Learned estimates of DFT results for real and hypothetical materials

With ML-r2SCAN meta-GGA, we obtain for Sm4N2Se3 (C2/m) an electronic contribution to the dielectric constant of 6.63.
Calculations on Ba2Co(TeO3)2Cl2 (Pnnm, orthorhombic) with ML-HSE06 hybrid DFT yield an electronic contribution to the dielectric constant of 3.48.